Calculated results with some random noise added

| compound | symmetry | case | functional | remark | result |
|---|---|---|---|---|---|
| wurtzite aluminium nitride | P63mc | Zn-vacancy pair (Zn_Al–V_Al) | approximate HSE | Zn_Al–v_Al can rearrange into a lower defect | (0/-) CTL below the CBM 3.72 eV |
| CuAu-I ordered GaInAs2 | - | Si-vacancy pair (Si_Ga–V_Ga), ordered arrangement of the alloy atoms | approximate HSE | Si_Ga–v_Ga(-2) can rearrange into a lower defect; Si_Ga–v_Ga can rearrange into a lower defect | (-/2-) CTL below the CBM -0.21 eV |